Surrogate-model predictions

| compound | space group | case | theory | result |
|---|---|---|---|---|
| monoclinic HfO₂ | No. 14 | Li in an interstitial position neighboring Mo substituting for Hf (Liᵢ–Mo_Hf) | estimated DFT-HSE06 | binding energy of the complex for neutral defects (positive = bound) 1.37 eV |
| 4H-SiC | P63mc | F on C's site next to Pd on Si's site | ML-predicted DFT-HSE06 | binding energy of the complex for Fermi level in the middle of the gap (positive = bound) 2.73 eV |
| wurtzite GaN | P63mc | Cu on Ga's site next to Fe on Ga's site | surrogate DFT-HSE06 | binding energy of the complex for Cu_Ga[0] + Fe_Ga[0] → (Cu_Ga-Fe_Ga)[0] (positive = bound) 0.29 eV |
| monoclinic Ga₂O₃ | - | Fe in an interstitial position neighboring Cr in an interstitial position (Feᵢ–Crᵢ) | ML-estimated DFT-HSE06 | binding energy of the complex for Crᵢ[1+] + Feᵢ[0] → (Crᵢ-Feᵢ)[1+] (positive = bound) 0.39 eV |
| α-Al2O3 | R-3c | Na on Al's site next to interstitial H | estimated DFT-HSE06 | binding energy of the complex for Fermi level at the conduction band minimum (positive = bound) -0.49 eV |
| zinc-blende GaAs | No. 216 | Fe substituting for Ga neighboring Ag substituting for Ga (Fe_Ga–Ag_Ga) | estimated DFT-HSE06 | binding energy of the complex for Fermi level at the conduction band minimum (positive = bound) -0.56 eV |
| diamond cubic Si | Fd-3m | interstitial Fe next to interstitial O | estimated DFT-HSE06 | binding energy of the complex for Feᵢ[0] + Oᵢ[0] → (Feᵢ-Oᵢ)[0] (positive = bound) 0.43 eV |